A fitted model's guesses for materials that may not exist.

a-Ga10Si12Sb27Se51 / ML-r2SCAN+D3 (remark: a learned potential made the glass) / energy of formation (E_form) -0.28 eV/atom
Ag(111) on Mg-ended KMgF3(001) (cubic perovskite structure) / ML-r2SCAN+rVV10 with HSE06 band edges / Schottky barrier to the conduction band 4.71 eV
MnZrF6·5H2O (C2, #5) / ML-PBEsol+U / electronic part of the relative permittivity (εel) 2.37
AlN (11-20)/Sr3As4 (110) / ML-r2SCAN+rVV10 with HSE06 band edges / hole barrier from AlN into Sr3As4 -2.19 eV
BeAl2S4 (I-4, #82) / ML-r2SCAN / ion-clamped dielectric constant (r²SCAN) 4.72
Pt3Sn (111) on top of ZnWO4 (010) (wolframite structure) / ML-r2SCAN+rVV10 with HSE06 band edges / Schottky barrier to the conduction band 0.99 eV
CaLa2Te3 (P-3m1) / ML-r2SCAN+rVV10 / ωp 2.82 eV
Pb (111) on top of NaTaO3 (010) (orthorhombic perovskite structure) / ML-r2SCAN+rVV10 with HSE06 band edges / Schottky barrier to the conduction band 0.54 eV
YAuSnS3 (Pnma, #62), substitutional B on the Sn site / ML-r2SCAN+rVV10 with HSE06 band edges (remark: further charges may be stable) / (-/0) charge transition level above the VBM 0.58 eV
Mo3Zn (Pm-3n, #223), (210) surface / ML-r2SCAN / surface energy σ 2.90 J m⁻²
TiN (100)/hexagonal MoS2 (0001) interface / ML-r2SCAN+rVV10 with HSE06 band edges (remark: this method failed a lab check) / Schottky barrier to the conduction band 0.30 eV
Zr3SnIr (Imm2) / ML-r2SCAN / predicted Eg 0.00 eV
P6/mmm MgB2(10-11) on P21/c Ba2TiO4(001) / ML-r2SCAN+rVV10 with HSE06 band edges (remark: this method failed a lab check) / Schottky barrier to the conduction band 2.04 eV
CsThPd4Ge2P2 (P4/mmm, #123), (001) surface / ML-r2SCAN / work function 1.34 eV
ThGeMo2O10 (C2/c, #15), (110) surface / ML-RPBE / oxygen adsorption energy calculated with the RPBE functional 3.06 eV
K2ZnFeCu2Se4 (Cmc21, #36), (110) surface / ML-RPBE / oxygen adsorption energy calculated with the RPBE functional 1.18 eV
Zr (zirconium) (P6/mmm, #191), dilute As impurity / ML-r2SCAN / E_sol relative to the pure solute element -1.54 eV
WB (001) on top of MgAl2O4 (100) / ML-r2SCAN+rVV10 (remark: this method failed a lab check) / work of separation per unit area 1.89 J m⁻²
ThAsCl (P-6m2, #187) / ML-r2SCAN / K0 77 GPa
La4Ti3O12 (0001) on top of monoclinic HfO2 (10-1) / ML-r2SCAN+rVV10 (remark: this method failed a lab check) / work of separation per unit area 1.90 J m⁻²
Na2NiS2 (Cmc21), interstitial Ni, in the growth that favours it most / ML-r2SCAN with HSE06 band edges (remark: further charges may be stable) / formation energy (EF = Eg/2) 1.49 eV
Y5Ge3 on ZnS(001) / ML-r2SCAN / interfacial energy σ -1.40 J m⁻²
Nb3Sn2B4 (Cmmm) / ML-r2SCAN / K0 143 GPa
InGaP2 (100) [zincblende (110)]/SiB3 (110) / ML-r2SCAN+rVV10 with HSE06 band edges / hole barrier from InGaP2 into SiB3 0.37 eV